Neural-network predictions for known or invented materials.

compound	space group	theory	remark	result
ordered K₀.₂₅Rb₁.₇₅CoO₂	No. 69	ML-r²SCAN+rVV10	-	incompressibility 40.6 GPa
Fm-3m RbBr(100) on Fd-3m YIr2(111)	-	ML-r²SCAN+rVV10	this method failed a lab check	separation work 0.75 J/m^2